Formula & Space group & System & Theory & Work function Φ [eV] \\
\hline
Ti3GaAl2 & Cmmm & (010) surface & ML-r2SCAN & 4.07 \\